# ML estimates for real and hypothetical materials (not simulated directly)

an ML model of a learned potential gives a-Si$_{0.7}$Sr$_{0.16}$Ti$_{0.14}$O$_{1.84}$ a density ρ of 2.73 g/cm3.
an ML model of a learned potential predicts that a-Si$_{0.48}$Al$_{0.41}$Y$_{0.11}$O$_x$N$_y$ (N/(N+O) = 0.07) has a density ρ of 2.87 g/cm3.
ML-r2SCAN gives Rh6Zn5Ta (space group Immm) an E$_{form}$ of -0.57 eV per atom.
ML-r2SCAN+rVV10 gives a-B$_{0.67}$Sc$_{0.2}$Al$_{0.13}$O$_{1.5}$ (remark: a learned potential made the glass) a density ρ of 2.50 g/cm3.
an ML model of a learned potential predicts that a-Si$_{0.73}$Al$_{0.27}$O$_{1.865}$ has a density ρ of 2.30 g/cm3.
ML-r2SCAN+U gives Co$_2$Pt$_3$O$_8$ (cobalt platinum oxide) (space group P4$_3$32, no. 212) an electron effective mass m* of 1.60 m_e.
ML-r2SCAN predicts that Na$_3$MoN$_3$ (sodium molybdenum nitride) (space group Cc, no. 9) has a G of 28.6 GPa.
ML-r2SCAN predicts that amorphous SiO2/HfO2 with an oxide layer of 50% Dy and 50% Te (remark: a learned potential made the glass; this method failed a lab check; the HfO2 is largely crystalline) has a ΔV$_T$ of -0.483 V.
ML-r2SCAN+rVV10 gives PdBi$_{24}$Sb$_7$S$_{48}$ (space group P1, no. 1) a bulk elastic modulus of 29.6 GPa.
ML-r2SCAN with HSE06 band edges predicts that a missing oxygen atom in AlTiO3 (space group P-31m) (remark: further charges may be stable) has a (+1/0) CTL above the VBM of 1.16 eV.
ML-r2SCAN predicts that Rh$_6$Nb$_2$Mn$_8$Zr$_3$Hf$_5$ (space group P2/m, no. 10) has a ρ(300 K) of 61 uOhm cm.
ML-r2SCAN+rVV10 predicts that paired Bi-on-Ca and Ca-on-Bi antisites in La-Ca-Bi compound La$_3$CaBi$_5$ (space group P6$_3$/mcm, no. 193) (charge: 0) has a formation energy of a pair of neighbouring anti-site defects of 1.95 eV.